# Properties predicted by machine learning for materials that may not exist

ML-r²SCAN+rVV10 run on amorphous 67.7HfO2-26.5ZrO2-5.8Y2O3 (mol%) (remark: a learned potential made the glass) finished: mass density = 8.1 g/cm^3
ML-r²SCAN with HSE06 band edges run on NiZn on O-terminated diamond(001) (remark: this method failed a lab check) finished: n-type SBH = 3.4 eV
ML-r²SCAN with HSE06 band edges run on CaSn3 on c-BN(110) (remark: this method failed a lab check) finished: n-type SBH = 2.0 eV
ML-r²SCAN+rVV10 run on VGa2W4Se13 (space group P-1, #2) finished: enthalpy of formation = -0.6 eV atom⁻¹